Output of a DFT surrogate:

Calculations on Ni6PdO8 (Fm-3m, no. 225) with ML-r2SCAN yield a widest phononic band gap of 10 1/cm.
With ML-r²SCAN+rVV10, we obtain for NaInTe2 (I-42d, no. 122) a widest phononic band gap of 18 1/cm.
With ML-r2SCAN, we obtain for Ca2Cu2US5 (C2/m, no. 12) a widest phononic band gap of 13 1/cm.
With ML-r²SCAN+U+rVV10, we obtain for K3MnI5 (I4/mcm, no. 140) a widest phononic band gap of 58 1/cm.
With ML-r²SCAN+U, we obtain for BaBi3Sc3TiO12 (R3, no. 146) a widest phononic band gap of 30 1/cm.
Calculations on WVSn2S2 (P4/nmm, no. 129) with ML-r²SCAN+rVV10 yield a widest phononic band gap of 39 1/cm.
Calculations on barium monosilicide (I41/acd, no. 142) with ML-r2SCAN yield a widest phononic band gap of 70 1/cm.
With ML-r²SCAN+rVV10, we obtain for Bi3YS6 (P21/m, no. 11) a widest phononic band gap of 0 1/cm.
With ML-r2SCAN, we obtain for MgZnTe2 (Pmc21) a widest phononic band gap of 59 1/cm.
With ML-r2SCAN, we obtain for K3VO3S (R3c, no. 161) a widest phononic band gap of 352 1/cm.
With ML-r2SCAN, we obtain for NiPtTe (Pnma) a widest phononic band gap of 4 1/cm.
With ML-r2SCAN, we obtain for K2Hf3Nb3SnO13 (I-4m2, no. 119) a widest phononic band gap of 37 1/cm.